Estimated by a model fitted to DFT

the hexagonal Zr<sub>5</sub>Al<sub>3</sub>C(0001)/hexagonal Sr(0001) interface was studied in ML-predicted r²SCAN+rVV10, where its work of separation per unit area equals 1.73 J/m².